These calculated values have been blurred a little, so none is exact

{"compound": "3C-SiC", "system": "defect pair of a C vacancy and Al substituting for Si", "method": "approximate HSE", "binding energy (positive if they attract) (Al_Si(-1) + v_C(+1) → Al_Si–v_C(0)) [eV]": 1.2}
{"compound": "o-HfO₂", "space_group": "#29", "system": "defect pair of N substituting for O and F substituting for O", "method": "approximate HSE", "binding energy (positive if they attract) (between neutral defects) [eV]": 4.01}
{"compound": "monoclinic ZrO2", "space_group": "P21/c", "system": "F on O's site next to Sr on Zr's site", "method": "approximate HSE", "remark": "the host may rearrange around Sr_Zr(0)", "binding energy (positive if they attract) (between neutral defects) [eV]": 3.73}
{"compound": "bixbyite In₂O₃", "space_group": "#206", "system": "defect pair of N substituting for O and Mg substituting for In", "method": "approximate HSE", "binding energy (positive if they attract) (between neutral defects) [eV]": 1.1}
{"compound": "wurtzite AlN", "space_group": "P63mc", "system": "Ge on Al's site next to Ti on Al's site", "method": "approximate HSE", "binding energy (positive if they attract) (Fermi level at the valence band's top) [eV]": -0.44}
{"compound": "CuAu-type In₀.₅Ga₀.₅As", "system": "defect pair of Zn substituting for Ga and Te substituting for As, atomically ordered alloy", "method": "approximate HSE", "binding energy (positive if they attract) (between neutral defects) [eV]": 1.18}
{"compound": "h-BN", "space_group": "#194", "system": "defect pair of a N vacancy and C substituting for N", "method": "approximate HSE", "binding energy (positive if they attract) (C_N(0) + v_N(+1) → C_N–v_N(+1)) [eV]": -0.05}
{"compound": "rhombohedral LaAlO₃", "system": "oxygen divacancy", "method": "approximate HSE", "binding energy (positive if they attract) (Fermi level at the valence band's top) [eV]": 0}
{"compound": "α-Al2O3", "space_group": "R-3c", "system": "La on Al's site next to La on Al's site", "method": "approximate HSE", "binding energy (positive if they attract) (La_Al(0) + La_Al(0) → La_Al–La_Al(0)) [eV]": 0.58}
{"compound": "Si-I", "system": "defect pair of Zn at a substitutional site and As at a substitutional site", "method": "approximate HSE", "binding energy (positive if they attract) (Fermi level at mid-gap) [eV]": 1.62}
{"compound": "α-quartz SiO2", "space_group": "P3221", "system": "Ga on Si's site next to interstitial Cu", "method": "approximate HSE", "remark": "the host may rearrange around Ga_Si–Cu_i(-2); the host may rearrange around Cu_i(-1)", "binding energy (positive if they attract) (Ga_Si(-1) + Cu_i(-1) → Ga_Si–Cu_i(-2)) [eV]": 0.19}
{"compound": "HfSiO₄", "space_group": "#141", "system": "defect pair of Y substituting for Hf and B substituting for Si", "method": "approximate HSE", "binding energy (positive if they attract) (Fermi level at the conduction band's bottom) [eV]": -0.34}
{"compound": "cubic Sc₂O₃", "system": "defect pair of Mg substituting for Sc and Al substituting for Sc", "method": "approximate HSE", "remark": "the host may rearrange around Al_Sc–Mg_Sc(+2); the host may rearrange around Mg_Sc(+1)", "binding energy (positive if they attract) (Fermi level at the host's own trapped hole's level) [eV]": 0.19}
{"compound": "zinc-blende CdTe", "space_group": "#216", "system": "defect pair of In substituting for Cd and Cl substituting for Te", "method": "approximate HSE", "binding energy (positive if they attract) (between neutral defects) [eV]": 0.31}
{"compound": "InGaZnO₄", "space_group": "#10", "system": "defect pair of an In vacancy and Si substituting for Ga, atomically ordered alloy", "method": "approximate HSE", "remark": "Si_Ga–v_In(0) can rearrange into a lower defect; Si_Ga–v_In can rearrange into a lower defect; the host may rearrange around v_In(0)", "binding energy (positive if they attract) (between neutral defects) [eV]": 1.68}
{"compound": "zinc-blende SiGe", "space_group": "F-43m", "system": "vacancy of Ge next to interstitial O, an ordered alloy", "method": "approximate HSE", "remark": "v_Ge–O_i can rearrange into a lower defect; v_Ge(-1) can rearrange into a lower defect", "binding energy (positive if they attract) (Fermi level at mid-gap) [eV]": 2.74}